## Ag₂F(101̄0) (P3̄m1) deposited on C(110) (Fd3̄m), fit 2
ML-r2SCAN+rVV10 with HSE06 band edges results
remark: this method failed a lab check
electron barrier height: 3.63 eV

## TiC(100) (Fm3̄m) deposited on SiO₂(101) (P4₁2₁2)
ML-r2SCAN+rVV10 with HSE06 band edges results
remark: this method failed a lab check
electron barrier height: 3.60 eV

## I4/mmm HfH2(101) on Cmc21 SrBi2Ta2O9(100)
ML-r2SCAN+rVV10 with HSE06 band edges results
remark: this method failed a lab check
electron barrier height: 0.68 eV

## I4/mcm Mo2B(001) on Fd-3m C(110), fit 4
ML-r2SCAN+rVV10 with HSE06 band edges results
remark: this method failed a lab check
electron barrier height: 4.28 eV